| crystal | symmetry | system | method | remark | result |
|---|---|---|---|---|---|
| BiSF | P6_3/mmc, no. 194 | - | ML-r²SCAN | - | average electron effective mass 0.3 m0 |
| NaSbP2S6 | P2_1, no. 4 | - | ML-r²SCAN+rVV10 | - | average electron effective mass 2.2 m0 |
| SmRhH3 | Cmcm | (001) surface | ML-r²SCAN | - | workfunction 3.3 eV |
| Ni2ZnO4 | Imma, no. 74 | - | ML-r²SCAN+U | - | elastic shear modulus 68 GPa |
| SrK2S2 | Fddd, no. 70 | - | ML-HSE06 | - | estimated band-gap energy 3.5 eV |
| HfO2 | P42/mnm | (201) surface | ML-r²SCAN | - | ionization potential (IP) 7.1 eV |
| BaCa2As2 | P-3m1, no. 164 | - | ML-HSE06 | - | estimated band-gap energy 2.1 eV |
| Rh2Si on ZnO(000-1) | - | - | ML-r²SCAN | - | interface energy per unit area 0.9 J/m² |
| Sr2MgO2(SO4) | P2_1, no. 4 | (010) surface | ML-r²SCAN | - | E_surf 0.8 J/m² |
| P6_3/mmc Ti(10-11)/P4_2/mmc PtS(101) contact | - | - | ML-r²SCAN+rVV10 with HSE06 band edges | this method failed a lab check | Φ_Bn 0.7 eV |
| LiSr3SbO6 | R-3c, no. 167 | (10-14) surface | ML-r²SCAN | - | E_surf 1.1 J/m² |
| ordered Mg0.5Zn0.5FeBS4 | P2_1, no. 4 | - | ML-r²SCAN | - | elastic shear modulus 26 GPa |
| Li2CaGeSe4 | P-1 | neutral Se vacancy, Se-rich | ML-r²SCAN+rVV10 | - | energy of formation 1.7 eV |
| Nb3Se | Pm-3n | - | ML-LDA | - | bulk modulus 207 GPa |
| Mo4InB4 | Pmmn | - | ML-r²SCAN | - | heat of formation -0.4 eV atom⁻¹ |
| C26H32N2NiO2Se4 | P-1, no. 2 | - | ML-r²SCAN+rVV10 | - | average electron effective mass 8 m0 |
| NbInCu2C4 | I-42d | In vacancy | ML-HSE06 | further charges may be stable | charge-state transition level (0/-) referenced to the VBM 0.1 eV |
| SrHfO3/LaAl0.5Sc0.5O3 interface on a (001) KNbO3 substrate | - | - | an ML model of a dielectric-dependent hybrid+SOC | this method failed a lab check | CBM of LaAl0.5Sc0.5O3 relative to SrHfO3 0.4 eV |
| CsDyBeSe3 | Cmcm, no. 63 | - | ML-r²SCAN | - | κ_L (avg., isotopically pure, 300 K, r2SCAN-BTE) 1.5 W/(m K) |
| single-layer MoSi2N4 in contact with Td-MoTe2 | - | - | ML-r²SCAN+rVV10 with HSE06 band edges | this method failed a lab check | Φ_Bn 1.0 eV |
| CsCuZnSe2 | Cmme, no. 67 | - | ML-r²SCAN+rVV10 | - | effective mass (holes) 1.0 m0 |
| film of MgMo on a-Al2O3 | - | - | ML-r²SCAN | a learned potential made the glass; this method failed a lab check | effective work function 3.4 eV |
| film of AuIn2 on InGaP2(110) | - | - | ML-r²SCAN | - | interface energy per unit area 0.7 J/m² |
| ZnAl2GeN4 | I-42m, no. 121 | interstitial oxygen atom, at the chemical potential limit most favorable to the defect | ML-r²SCAN with HSE06 band edges | further charges may be stable | E_form (E_F at midgap) 5.3 eV |